NdPS [Pnma], chlorine-for-sulfur substitution (Cl_S) | ML-HSE06 hybrid DFT (remark: further charges may be stable; 4f levels left out) | transition level above valence band (+1/0) 0.7 eV
stannite CuZn2InSe4, aluminum-for-zinc substitution (Al_Zn) | ML-r2SCAN with HSE06 band edges (remark: further charges may be stable) | transition level above valence band (+1/0) 1.4 eV
distrontium silicide [Pnma], interstitial hydrogen atom (H_i) | ML-HSE06 hybrid DFT (remark: further charges may be stable) | transition level above valence band (+1/0) 0.6 eV
Sn3As2S6 [P-3], tin-on-arsenic antisite (Sn_As) | ML-HSE06 hybrid DFT (remark: further charges may be stable) | transition level above valence band (+1/0) 0.0 eV
Sr4SiN4 [P21/c], lanthanum-for-strontium substitution (La_Sr) | ML-HSE06 hybrid DFT (remark: further charges may be stable) | transition level above valence band (+1/0) 2.0 eV
CdC4N2O4Cl2 [C2/m], nitrogen vacancy (V_N) | ML-DD-RSH-CAM (remark: further charges may be stable) | transition level above valence band (+1/0) 2.2 eV
thorium oxyselenide [P4/nmm], tungsten-for-thorium substitution (W_Th) | ML-HSE06 hybrid DFT (remark: further charges may be stable) | transition level above valence band (+1/0) 0.4 eV
Pb4MgSeS4 [I4/m], gadolinium-for-lead substitution (Gd_Pb) | ML-DD-RSH-CAM (remark: further charges may be stable; 4f levels left out) | transition level above valence band (+1/0) 1.3 eV